Machine-learning estimates:

Rb6Si10O23 (P-1), V_Rb migration, ion charge: 2, path: the easiest by ML-HSE06 on a learned potential's paths → migration energy 0.82 eV
ordered CeSi0.5Sn0.5Rh (Cc) by ML-r²SCAN → shear elastic modulus 34.4 GPa